Estimates for ideal, clean interfaces

estimated r2SCAN+rVV10 predicts that a P63/mmc Ti(0001)/Pm-3m TmIn3(111) stack has an ideal work of separation (W_sep) of 2.93 J m-2.
estimated r2SCAN+rVV10 gives a Pm-3m NbRh3(100)/F-43m ZnS(110) stack (remark: this method failed a lab check: work of separation) an ideal work of separation (W_sep) of 2.28 J m-2.
estimated r2SCAN+rVV10 gives a F-43m InP(100)/Fm-3m Rb2Te(110) stack an ideal work of separation (W_sep) of 0.74 J m-2.
estimated r2SCAN+rVV10 predicts that a Cmcm Pd3Te2(010)/Fd-3m Ge(100) stack (remark: this method failed a lab check: work of separation) has an ideal work of separation (W_sep) of 2.44 J m-2.
estimated r2SCAN+rVV10 gives a Fm-3m LiF(100)/I41/amd TaBO4(110) stack an ideal work of separation (W_sep) of 0.58 J m-2.
estimated r2SCAN+rVV10 predicts that a Fd-3m Bi2Ir2O7(110)/C2221 Y3TaO7(100) stack (remark: this method failed a lab check: work of separation) has an ideal work of separation (W_sep) of 2.42 J m-2.
estimated r2SCAN+rVV10 predicts that a Pm-3n Nb3Au(100)/Pnma Ca2GeO4(100) stack (remark: this method failed a lab check: work of separation) has an ideal work of separation (W_sep) of 1.55 J m-2.
estimated r2SCAN+rVV10 gives a Fm-3m CsF(110)/P63/mmc MgMoN2(10-10) stack an ideal work of separation (W_sep) of 0.59 J m-2.
estimated r2SCAN+rVV10 gives a Ce(111)/LaInO3(100) (orthorhombic perovskite structure) stack (remark: this method failed a lab check: a work of adhesion's change between two substrates) a separation work of 3.04 J m-2.
estimated r2SCAN+rVV10 predicts that a P-6m2 WN(0001)/F-43m GaSb(111)B stack (remark: this method failed a lab check: work of separation) has an ideal work of separation (W_sep) of 3.04 J m-2.
estimated r2SCAN+rVV10 predicts that an I41md NbAs(101)/Pnma Co2Si(100) stack has an ideal work of separation (W_sep) of 4.04 J m-2.
estimated r2SCAN+rVV10 predicts that an Ibam V6Si5(110)/I4/mmm HfH2(101) stack has an ideal work of separation (W_sep) of 2.94 J m-2.
estimated r2SCAN+rVV10 gives a Pmmn Cu3Al(100)/C2/c Nb2O5(001) stack (remark: this method failed a lab check: work of separation) an ideal work of separation (W_sep) of 1.09 J m-2.
estimated r2SCAN+rVV10 gives a P63/mmc TaS2(0001)/P21/m Ir4Si5(001) stack an ideal work of separation (W_sep) of 1.36 J m-2.
estimated r2SCAN+rVV10 gives R3m NiS(11-20) on Pm-3m Cu3Au(100) an ideal work of separation (W_sep) of 2.22 J m-2.
estimated r2SCAN+rVV10 predicts that a Fm-3m CoSi2(111)/Cmcm BaPdS2(110) stack (remark: this method failed a lab check: work of separation) has an ideal work of separation (W_sep) of 0.76 J m-2.
estimated r2SCAN+rVV10 predicts that an I4/mcm Nb5Si3(100)/Fm-3m Cu(100) stack has an ideal work of separation (W_sep) of 3.65 J m-2.
estimated r2SCAN+rVV10 gives a Fm-3m Pt(100)/Fm-3m GeTe(100) stack (remark: this method failed a lab check: work of separation) an ideal work of separation (W_sep) of 2.98 J m-2.
estimated r2SCAN+rVV10 predicts that Pt(001) on In2O3(01−12) (corundum structure) (remark: this method failed a lab check: a work of adhesion's change between two substrates) has a separation work of 2.15 J m-2.
estimated r2SCAN+rVV10 predicts that a Fd-3m ScNi2(111)/P63/mmc GaS(0001) stack (remark: this method failed a lab check: work of separation) has an ideal work of separation (W_sep) of 1.37 J m-2.
estimated r2SCAN+rVV10 gives a Fm-3m Au(110)/I41/amd Mo2N(100) stack an ideal work of separation (W_sep) of 2.71 J m-2.
estimated r2SCAN+rVV10 gives Ibam Ti6Ge5(010) on Fd-3m ZrW2(110) an ideal work of separation (W_sep) of 4.87 J m-2.
estimated r2SCAN+rVV10 gives Fm-3m Yb(111) on Pm-3m YAg(111) an ideal work of separation (W_sep) of 1.81 J m-2.
estimated r2SCAN+rVV10 predicts that a F-43m GaAs(100)/Pnnm OsP2(101) stack has an ideal work of separation (W_sep) of 2 J m-2.